{"compound": "largely disordered ZrRh on amorphous Al2O3 with 7 O/nm² between them", "method": "ML-DFT (r2SCAN)", "remark": "a learned potential made the glass", "work of adhesion Wad for rigid separation [J/m2]": 3.3}
{"compound": "crystalline Ru3Ti on top of HfSiO4, with 7 O/nm² at the interface", "method": "ML-DFT (r2SCAN)", "remark": "a learned potential made the glass", "work of adhesion Wad for rigid separation [J/m2]": 1.8}
{"compound": "Zn3Sn on top of HfO2", "method": "ML-DFT (r2SCAN)", "remark": "a learned potential made the glass", "work of adhesion Wad for rigid separation [J/m2]": 0.7}
{"compound": "crystalline NbAlC2 on top of Al2O3", "method": "ML-DFT (r2SCAN)", "remark": "a learned potential made the glass", "work of adhesion Wad for rigid separation [J/m2]": 2.4}
{"compound": "ScSi3 on top of ZrO2", "method": "ML-DFT (r2SCAN)", "remark": "a learned potential made the glass", "work of adhesion Wad for rigid separation [J/m2]": 2.3}
{"compound": "crystalline Pb3Pt on top of HfO2, with 7 O/nm² at the interface", "method": "ML-DFT (r2SCAN)", "remark": "a learned potential made the glass", "work of adhesion Wad for rigid separation [J/m2]": 2.4}
{"compound": "largely disordered Ni3Hf on top of ZrO2", "method": "ML-DFT (r2SCAN)", "remark": "a learned potential made the glass", "work of adhesion Wad for rigid separation [J/m2]": 3.8}
{"compound": "Cu3La on top of SiO2", "method": "ML-DFT (r2SCAN)", "remark": "a learned potential made the glass", "work of adhesion Wad for rigid separation [J/m2]": 1.9}